Estimated by a model fitted to DFT

With estimated r2SCAN+rVV10, we obtain for Cu(100) on a La2Sn2O7(100) substrate (remark: this method failed a lab check: work of separation) an interfacial work of separation of 1.16 J m⁻².
With estimated r2SCAN+rVV10, we obtain for Mo(100) on a Bi2Te2Se(0001) substrate (remark: this method failed a lab check: work of separation) an interfacial work of separation of 2.17 J m⁻².
Calculations on LaRh2(111) on an Ag3Sn(100) substrate with estimated r2SCAN+rVV10 yield an interfacial work of separation of 2.15 J m⁻².
Calculations on Ni2In3(10-10) on a CoAl(110) substrate with estimated r2SCAN+rVV10 yield an interfacial work of separation of 2.69 J m⁻².
Calculations on Ru2Si(100) on a SrTiO3(110) substrate with estimated r2SCAN+rVV10 (remark: this method failed a lab check: work of separation) yield an interfacial work of separation of 1.58 J m⁻².
With estimated r2SCAN+rVV10, we obtain for Cu(100) on an Ir3Si4(100) substrate an interfacial work of separation of 3.09 J m⁻².
With estimated r2SCAN+rVV10, we obtain for CuTe(001) on an Os(0001) substrate an interfacial work of separation of 1.63 J m⁻².
With estimated r2SCAN+rVV10, we obtain for N-terminated tungsten carbide-type TaN(10−12) covered by Ca(111) (remark: this method has passed no lab check, and failed one on pairs that react) an interfacial work of separation of 2.7 J m⁻².
Calculations on CoSn2(110) on an Ag(110) substrate with estimated r2SCAN+rVV10 yield an interfacial work of separation of 1.83 J m⁻².
With estimated r2SCAN+rVV10, we obtain for Sn(101) on an YCu5(0001) substrate an interfacial work of separation of 2.3 J m⁻².
With estimated r2SCAN+rVV10, we obtain for Cu(110) on an Au(100) substrate an interfacial work of separation of 2.89 J m⁻².
Calculations on Co2FeAl(110) on a ScAl3(111) substrate with estimated r2SCAN+rVV10 yield an interfacial work of separation of 3.47 J m⁻².
With estimated r2SCAN+rVV10, we obtain for Pd(111) on a ScTaO4(110) substrate (remark: this method failed a lab check: work of separation) an interfacial work of separation of 1.17 J m⁻².
Calculations on R-3m Ti5Al2C3(0001) on Pm-3m TlCl(110) with estimated r2SCAN+rVV10 (remark: this method failed a lab check: work of separation) yield an interfacial work of separation of 1.85 J m⁻².
Calculations on hexagonal La(0001) on a HoMg(110) substrate with estimated r2SCAN+rVV10 yield an interfacial work of separation of 1.78 J m⁻².
Calculations on NdZn(110) on a CoSn2(110) substrate with estimated r2SCAN+rVV10 yield an interfacial work of separation of 2.26 J m⁻².
Calculations on TbAs(100) on a Cu3Sn(001) substrate with estimated r2SCAN+rVV10 yield an interfacial work of separation of 1.16 J m⁻².
Calculations on Nb21S8(100) on a PtSi(011) substrate with estimated r2SCAN+rVV10 yield an interfacial work of separation of 2.99 J m⁻².
Calculations on corundum-type In2O3(0001) covered by Bi(0001) with estimated r2SCAN+rVV10 (remark: this method failed a lab check: a work of adhesion's change between two substrates) yield an interfacial work of separation of 0.57 J m⁻².
Calculations on TiSe(10-10) on an YB2(10-10) substrate with estimated r2SCAN+rVV10 yield an interfacial work of separation of 3.74 J m⁻².
Calculations on Mo2N(101) covered by Na(110) with estimated r2SCAN+rVV10 (remark: this method has passed no lab check, and failed one on pairs that react) yield an interfacial work of separation of 1.48 J m⁻².
With estimated r2SCAN+rVV10, we obtain for TiSi2(001) [Fddd] on a LaRh2(111) substrate an interfacial work of separation of 3.02 J m⁻².
With estimated r2SCAN+rVV10, we obtain for P42/mnm RuO2(110) on I41/amd WB(001) an interfacial work of separation of 2.25 J m⁻².
With estimated r2SCAN+rVV10, we obtain for NiAl(110) on a TiGa3(101) substrate an interfacial work of separation of 2.93 J m⁻².
With estimated r2SCAN+rVV10, we obtain for I4/mmm CaO2(001) on I41/a SrZnF4(001) an interfacial work of separation of 0.75 J m⁻².
With estimated r2SCAN+rVV10, we obtain for CuTe(001) on a TaB(010) substrate an interfacial work of separation of 2.35 J m⁻².
With estimated r2SCAN+rVV10, we obtain for La2BiO2(103) on a TbNiSb(110) substrate (remark: this method failed a lab check: work of separation) an interfacial work of separation of 1.37 J m⁻².
Calculations on Pm-3m ZrIr3(100) on I-42m Cu2CdGeTe4(001) with estimated r2SCAN+rVV10 (remark: this method failed a lab check: work of separation) yield an interfacial work of separation of 2.82 J m⁻².
Calculations on KCl(100) on a ScPdSb(100) substrate with estimated r2SCAN+rVV10 yield an interfacial work of separation of 0.63 J m⁻².
Calculations on Li2O(111) covered by Mg(0001) with estimated r2SCAN+rVV10 (remark: this method failed a lab check: a work of adhesion's change between two substrates) yield an interfacial work of separation of 0.28 J m⁻².
With estimated r2SCAN+rVV10, we obtain for Pm-3m RbGeI3(110) on I4mm Pb2ZrTiO6(100) [perovskite (110)] an interfacial work of separation of 0.91 J m⁻².
With estimated r2SCAN+rVV10, we obtain for CoSn(0001) on a RuGa2(001) substrate (remark: this method failed a lab check: work of separation) an interfacial work of separation of 4 J m⁻².